Predictions of a model fitted to DFT for materials that may not exist

With ML-DFT (r2SCAN), we obtain for a neutral Nb vacancy in NbB (Cmcm) (Nb-rich) a unrelaxed formation energy of 5.10 eV.

Calculations on Ba4SrSn5O15 (P4/mmm) with ML-DFT (r2SCAN) yield a total infrared intensity of 19874 km/mol.